Estimates only: a machine-learned model predicted what each named method would give, and no value below is a calculation or measurement. Some random noise has been added.

If ML-predicted HSE is used for the Ni_i-Zr_Ge associate in Ge, the resulting pair binding energy (neutral defects, positive if bound) is 2.2 eV.
Modelling Ta on Ge's site next to interstitial Cl in diamond-cubic Ge (Fd-3m) with ML-predicted HSE, one finds that the E_bind (positive = bound) for neutral defects is 1.66 eV.
Modelling the complex formed by interstitial Nb and a substitutional Se atom in diamond cubic silicon with ML-predicted HSE, one finds that the binding energy (positive if they attract) (between neutral defects) is 1.0 eV.
The ML-predicted HSE value of the complex binding energy (energy cost of separating the pair) for neutral pair from neutral constituents for the Be-Cr pair (Be(Ge)–Cr(i)) in zinc-blende SiGe (F-43m, no. 216, an ordered alloy) is 1.94 eV.
With the ML-predicted HSE functional, the sequential binding energy (energy with which the preformed neutral cluster holds one further neutral interstitial) for interstitial Sc trapped by a vacancy whose nearest neighbours include one C in diamond cubic Si (Fd-3m) works out to 4.8 eV.
For a system consisting of Si containing the Hf_i defect attached to a complex of one vacancy and four C on adjoining lattice sites, the ML-predicted HSE capture energy (drop in energy on adding one neutral interstitial to the neutral cluster) is 6.0 eV.
The ML-predicted HSE functional places the pairing energy for neutral defects (positive = bound) for a complex of substitutional Se on the Ge site and vanadium at an interstitial site in zinc-blende SiGe (an ordered alloy) at 0.8 eV.
Density functional theory with ML-predicted HSE puts the binding energy (neutral defects, energy cost of separating the pair) for the (v$_{Si}$–Nb$_{Ge}$) defect complex in zinc-blende Si$_{0.5}$Ge$_{0.5}$ (an ordered alloy) at 2.66 eV.
The ML-predicted HSE functional places the incremental interstitial binding energy for one Co atom in an interstitial position trapped by a single Te3V defect in α-Ge (remark: all defects neutral) at 1.6 eV.
